- Ca3Si8P14 in P21/c, Se on P's site: ML-r2SCAN with HSE06 band edges (remark: further charges may be stable) (0/1-) thermodynamic transition level above the valence band edge 1.24 eV
- B8Ba3Mg4O20Zn in No. 9, point defect Li_Ba: ML-r2SCAN with HSE06 band edges (remark: further charges may be stable) (0/1-) thermodynamic transition level above the valence band edge 1.76 eV
- diamond (C), point defect Si_C: ML-r2SCAN with HSE06 band edges (remark: further charges may be stable) (0/1-) thermodynamic transition level above the valence band edge 4.64 eV
- Lu3Ga5O12 in Ia-3d, Mg on Lu's site: ML-hybrid DFT (HSE06) (remark: further charges may be stable) (0/1-) thermodynamic transition level above the valence band edge 0.81 eV
- OSZn2 in No. 122, point defect N_S: ML-r2SCAN with HSE06 band edges (remark: further charges may be stable) (0/1-) thermodynamic transition level above the valence band edge 0.91 eV
- Ca2MgWO6 in P21/c, interstitial H: ML-hybrid DFT (HSE06) (remark: further charges may be stable) (0/1-) thermodynamic transition level above the valence band edge 4.68 eV
- kesterite Ag2CdS4Sn, point defect Ag_Cd: ML-r2SCAN with HSE06 band edges (remark: further charges may be stable) (0/1-) thermodynamic transition level above the valence band edge 0.39 eV
- Ba2MgO6Se in No. 12, point defect Br_O: ML-r2SCAN with HSE06 band edges (remark: further charges may be stable) (0/1-) thermodynamic transition level above the valence band edge 2.98 eV
- AlInSb2 in No. 122, point defect Mg_In: ML-r2SCAN+rVV10 with HSE06 band edges (remark: further charges may be stable) (0/1-) thermodynamic transition level above the valence band edge 0.02 eV
- CaO6V2 in No. 12, point defect F_O: ML-hybrid DFT (HSE06) (remark: further charges may be stable) (0/1-) thermodynamic transition level above the valence band edge 4.24 eV
- S4WZr in No. 187, point defect S_W: ML-hybrid DFT (HSE06) (remark: further charges may be stable) (0/1-) thermodynamic transition level above the valence band edge 0.77 eV
- Ga5Nb3O16Sb2Sr in No. 44, point defect Li_Sr: ML-DD-RSH-CAM (remark: further charges may be stable) (0/1-) thermodynamic transition level above the valence band edge 1.10 eV
- SrCuTeF in P4/nmm, Li on Sr's site: ML-hybrid DFT (HSE06) (remark: further charges may be stable) (0/1-) thermodynamic transition level above the valence band edge 0.03 eV
- AsKO3 in No. 2, point defect O_i: ML-hybrid DFT (HSE06) (remark: further charges may be stable) (0/1-) thermodynamic transition level above the valence band edge 2.90 eV
- Ba2FeS5Sb in No. 62, point defect H_i: ML-r2SCAN+rVV10 with HSE06 band edges (remark: further charges may be stable) (0/1-) thermodynamic transition level above the valence band edge 1.68 eV
- Ga3InP4 in No. 215, point defect Ni_Ga: ML-r2SCAN with HSE06 band edges (remark: further charges may be stable) (0/1-) thermodynamic transition level above the valence band edge 0.52 eV
- BiO3Y3 in No. 12, point defect Rh_O: ML-hybrid DFT (HSE06) (remark: further charges may be stable) (0/1-) thermodynamic transition level above the valence band edge 0.00 eV
- Cu6H4N4O3Sn in P21/c, C on O's site: ML-DD-RSH-CAM (remark: further charges may be stable) (0/1-) thermodynamic transition level above the valence band edge 1.92 eV
- BaO4Rh2 in No. 227, point defect Vac_O: ML-DD-RSH-CAM (remark: further charges may be stable) (0/1-) thermodynamic transition level above the valence band edge 2.31 eV
- CdMgP4Si2 in No. 82, point defect O_P: ML-r2SCAN with HSE06 band edges (remark: further charges may be stable) (0/1-) thermodynamic transition level above the valence band edge 1.48 eV
- AgAlOS in Cc, S vacancy: ML-hybrid DFT (HSE06) (remark: further charges may be stable) (0/1-) thermodynamic transition level above the valence band edge 2.53 eV
- GeS2 in No. 137, point defect P_Ge: ML-hybrid DFT (HSE06) (remark: further charges may be stable) (0/1-) thermodynamic transition level above the valence band edge 1.64 eV
- B4O7Sr in No. 31, point defect Al_B: ML-hybrid DFT (HSE06) (remark: further charges may be stable) (0/1-) thermodynamic transition level above the valence band edge 7.38 eV
- As2K2PdS5 in No. 63, point defect Dy_K: ML-r2SCAN with HSE06 band edges (remark: further charges may be stable; 4f levels left out) (0/1-) thermodynamic transition level above the valence band edge 1.99 eV
- MoSe2 in R3m, Ca on Mo's site: ML-r2SCAN+rVV10 with HSE06 band edges (remark: further charges may be stable) (0/1-) thermodynamic transition level above the valence band edge 0.27 eV
- In3La3Mn3S10 in No. 13, point defect Vac_S: ML-DD-RSH-CAM (remark: further charges may be stable) (0/1-) thermodynamic transition level above the valence band edge 1.52 eV
- SrSnTeO6 in P312, Ga on Sn's site: ML-r2SCAN with HSE06 band edges (remark: further charges may be stable) (0/1-) thermodynamic transition level above the valence band edge 1.81 eV
- CdCu2GeSe3Te in No. 8, point defect N_Se: ML-r2SCAN+rVV10 with HSE06 band edges (remark: further charges may be stable) (0/1-) thermodynamic transition level above the valence band edge 0.02 eV
- MnN5Y4 in No. 12, point defect Ga_Y: ML-r2SCAN with HSE06 band edges (remark: further charges may be stable) (0/1-) thermodynamic transition level above the valence band edge 1.37 eV
- CdSnP2 in I-42d, Ba on Cd's site: ML-DD-RSH-CAM (remark: further charges may be stable) (0/1-) thermodynamic transition level above the valence band edge 1.66 eV
- Sr3In2As4 in Pnnm, C on As's site: ML-r2SCAN+rVV10 with HSE06 band edges (remark: further charges may be stable) (0/1-) thermodynamic transition level above the valence band edge 0.13 eV
- Li4WO5 in P-1, Co on W's site: ML-DD-RSH-CAM (remark: further charges may be stable) (0/1-) thermodynamic transition level above the valence band edge 2.66 eV